InAs/In0.5625Al0.4375As0.625P0.375 heterojunction, strained to InP (001); ML-HSE06+SOC (remark: this method failed a lab check); electron barrier from the first layer into the second 0.77 eV
Al (space group P6/mmm), dilute Sb solute; ML-r²SCAN; heat of solution from its element 1.26 eV
orthorhombic NbDyO4 (space group P212121); ML-r²SCAN (remark: without LO-TO splitting); top optical phonon 832 cm-1
largely disordered AgFe on amorphous Al2O3 with 2 O/nm² between them; ML-r²SCAN (remark: a learned potential made the glass; this method failed a lab check); effective work function 4.64 eV
cubic TiB31 (space group I-43m); ML-r²SCAN; bulk modulus 234 GPa
RuOF2 (space group P6/mmm); ML-HSE06; predicted band gap 1.89 eV
tetragonal BiVO4 (bismuth vanadate) (space group I41/a), Mn on the Bi site (Mn_Bi); ML-HSE06 (remark: further charges may be stable); transition level above valence band (0/-1) 1.12 eV
GeBi2O4 (2L); ML-r²SCAN+rVV10 (remark: this method failed a lab check); work of separation 0.385 J/m²
GeGaSc (space group I4mm); ML-r²SCAN; plasma frequency 5.86 eV
NbAs (001)/BaNb4O6 (100) junction; ML-r²SCAN+rVV10 (remark: this method failed a lab check); work of separation 3.34 J/m²
TiGe2O6 (space group Pbcn); ML-r²SCAN; hole mass 2.52 m_e
cubic LuLa (space group Fm-3m), (111) face; ML-r²SCAN+rVV10; work function 3.23 eV
Hf3Sr on amorphous Al2O3; ML-r²SCAN (remark: a learned potential made the glass; this method failed a lab check); effective work function 3.24 eV
wurtz-stannite Ag2CdSiS4, Ag vacancy diffusion, ion charge: 1, path: the easiest; ML-HSE06 on a learned potential's paths; migration barrier 0.50 eV
BaSiF6 (space group R-3m), at 300 K; ML-r²SCAN+rVV10; isotopically pure lattice thermal conductivity 3.14 W/(m K)
rhombohedral Zr5CrN3 (space group R3); ML-PBEsol; shear modulus 100 GPa